ML estimates (not simulated directly).

ML-DFT-r2SCAN predicts that Pb$_{4}$Au$_{3}$CoY$_{4}$ in P$\bar{4}$3m has a reflectivity (550 nm) of 52.0 %.
ML-DFT-r2SCAN predicts that AlMn$_{4}$Nb$_{3}$ in P4/mmm has a reflectivity (550 nm) of 56.6 %.
ML-DFT-r2SCAN predicts that In$_{4}$MnMg in I4/mcm has a reflectivity (550 nm) of 71.6 %.
ML-DFT-r2SCAN predicts that SnGaPdY in R3m has a reflectivity (550 nm) of 49.4 %.
ML-DFT-r2SCAN predicts that Hf6GeAsP2Ru in Amm2 has a reflectivity (550 nm) of 50.1 %.
ML-DFT-r2SCAN predicts that La2Au4AlGe3 in P-4m2 has a reflectivity (550 nm) of 52.8 %.
ML-DFT-r2SCAN predicts that SnNi$_{2}$Zr$_{2}$ in P4$_{2}$/mnm has a reflectivity (550 nm) of 55.2 %.
ML-DFT-r2SCAN gives Fe$_{2}$HfGe$_{2}$ in I4/mmm a reflectivity (550 nm) of 49.6 %.
ML-DFT-r2SCAN predicts that Zr$_{4}$MgAu$_{2}$Ga in R$\bar{3}$m has a reflectivity (550 nm) of 51.2 %.
ML-DFT-r2SCAN gives Pb$_{4}$Na$_{3}$ in Immm a reflectivity (550 nm) of 67.9 %.
ML-DFT-r2SCAN predicts that Pd$_{2}$SrSb in R$\bar{3}$m has a reflectivity (550 nm) of 48.0 %.
ML-DFT-r2SCAN predicts that Pd$_{2}$Fe$_{6}$B in Fm$\bar{3}$m has a reflectivity (550 nm) of 57.6 %.
ML-DFT-r2SCAN gives Sn$_{2}$Rh$_{2}$K in I4/mmm a reflectivity (550 nm) of 47.5 %.
ML-DFT-r2SCAN predicts that TaTcAl in P-6m2 has a reflectivity (550 nm) of 52.9 %.
ML-DFT-r2SCAN predicts that Cu$_{3}$CaAs in Cmcm has a reflectivity (550 nm) of 52.7 %.
ML-DFT-r2SCAN predicts that CrPt$_{7}$N$_{16}$ in R$\bar{3}$ has a reflectivity (550 nm) of 43.2 %.